# Machine-learning estimates for known or invented materials (not simulated directly)

We ran ML-r²SCAN on FePa₄O₁₂ in Im-3m and found that its bulk resistivity at room temperature is 66 μΩ cm.

When the La₀.₉Sc₀.₁O₁.₅/4H-SiC interface is calculated with ML-r2SCAN with hybrid band edges (remark: a learned potential made the glass; this method failed a lab check), the conduction band offset (barrier for electrons) is 0.1 eV.

When Se on the Pd site (Se_Pd) in Pd₂SeBr₂ in I-4m2 is calculated with ML-HSE06 (remark: further charges may be stable), the donor level (+/0) above Ev is 0.6 eV.

When VZr deposited on HfSiO₄, with 2 interfacial O atoms per nm² is calculated with ML-r²SCAN (remark: a learned potential made the glass), the work of adhesion Wad for rigid separation is 2.6 J m⁻².